Cmcm Sr2Ta2O7(010) on R-3c InBO3(10-11), fit 2
functional: ML-r²SCAN+rVV10 with HSE06 band edges
conduction band offset (film relative to the substrate): -0.39 eV

P63/mmc Ti2AlN(0001) on Pnnm PtO2(110)
functional: ML-r²SCAN+rVV10 with HSE06 band edges
remark: this method failed a lab check
Schottky barrier Φ_p: 1.06 eV

Al4Gd3N7O4Si2 in P4bm
functional: ML-r²SCANh
magnetic moment per atom: 0.000 μB per atom

Li5O5Ta in C2/m, Mg_Li defect
functional: ML-r²SCAN with HSE06 band edges
remark: further charges may be stable
(+1/0) thermodynamic transition level below the conduction band edge: 0.46 eV

InPt2Zr in Fm-3m
functional: ML-r2SCAN
frequency of the highest phonon mode: 191 cm^-1

Al6BInO12 in C222
functional: ML-r2SCAN
elastic stiffness C33: 370 GPa

Ba4Ca15Sr in P4/mmm
functional: ML-r2SCAN
real permittivity ε′ at 633 nm: -7.9

PRh6Sc2 in Fm-3m
functional: ML-r2SCAN
universal anisotropic index: 0.271